* ordered LiCaSb$_{0.75}$As$_{0.25}$ (P312): ML-r²SCAN+rVV10 hole effective mass 0.4 m_0
* Y$_{24}$Zr$_5$Rh$_{15}$ (010) surface (Pm): ML-DFT-r2SCAN vacuum work function 3.1 eV
* BaGe$_{0.25}$Hf$_{0.75}$O$_3$–PbSnO$_3$ heterointerface on a (001) Ba$_{0.5}$Pb$_{0.5}$SnO$_3$ substrate: an ML model of a dielectric-dependent hybrid + spin-orbit coupling (remark: this method failed a lab check) conduction-band offset (second layer minus the first layer) -2.2 eV
* ZrCPt (P4/nmm), (001) surface: ML-DFT-r2SCAN surface energy per unit area 1.4 J m⁻²
* amorphous aluminum tantalum silicon oxide (Ta/(Al+Ta+Si) = 0.38, Si/(Al+Ta+Si) = 0.08): ML-DFT-HSE06 (remark: a learned potential made the glass) predicted E$_g$ including tail states 4.9 eV
* PdSn$_4$S$_5$ (P4$_2$/mmc): ML-DFT-r2SCAN B$_0$ 53 GPa
* omega-phase Ti, Si as a dilute alloying solute: ML-DFT-r2SCAN solution energy relative to the elemental solute -1.3 eV
* Ba$_2$BP$_2$F (R$\bar{3}$m): ML-DFT-PBEsol shear modulus μ 15 GPa